Estimated by a model fitted to DFT

* wurtzite AlN, Cr interstitial immediately neighbouring substitutional Ca on the Al site: ML-predicted HSE06 (remark: shallow levels aren't counted) transition level above valence band (+2/+1) 1.02 eV
* monoclinic ZrO2 (space group P21/c), complex of Ga substituting for Zr and a vacant Zr site: surrogate HSE06 (remark: shallow levels aren't counted) depth of the +1/0 level below the CBM 4.51 eV
* zinc-blende AlAs (space group F-43m), Ag occupying one Al site immediately neighbouring the V_Al defect: ML-HSE06 binding energy (positive if they attract) (Ag_Al(-1) + v_Al(-1) → Ag_Al–v_Al(-2)) 0.42 eV
* InGaZnO4 (space group P2/m), Lu in place of one Zn atom paired with a Na atom occupying a Ga site, an ordered alloy: surrogate HSE06 (remark: shallow levels aren't counted) +1/0 ionization level above the VBM 0.51 eV